Machine-learning estimates, not calculations

When the rhombohedral As (0001)/orthorhombic TaB (010) interface is calculated with ML-predicted r2SCAN+rVV10, the work of separation is 2.91 J/m². We ran ML-predicted r2SCAN+rVV10 on the rhombohedral B₆P (011̄2)/hexagonal InN (101̄0) interface and found that its work of separation is 2.93 J/m². We ran ML-predicted r2SCAN+rVV10 on the tetragonal TaO₂ (100)/orthorhombic CrB (010) interface and found that its work of separation is 3.47 J/m². When the TaN (101̄0) [P6̄2m]/orthorhombic ScGe (010) interface is calculated with ML-predicted r2SCAN+rVV10, the work of separation is 3.24 J/m². When Ce(111) on VSi-ended V3Si(001) (A15 structure) is calculated with ML-predicted r2SCAN+rVV10 (remark: this method has passed no lab check, and failed one on pairs that react), the work of separation is 3.2 J/m². We ran ML-predicted r2SCAN+rVV10 on the tetragonal HfO₂ (101)/trigonal SnS₂ (0001) interface and found that its work of separation is 0.48 J/m². We ran ML-predicted r2SCAN+rVV10 on the hexagonal Ti₃SiC₂ (0001)/orthorhombic Sr₂Sn (001) interface (remark: this method failed a lab check: work of separation) and found that its work of separation is 1.75 J/m². We ran ML-predicted r2SCAN+rVV10 on the trigonal CaMg₂Bi₂ (0001)/orthorhombic RuAl₂ (001) interface and found that its work of separation is 1.53 J/m².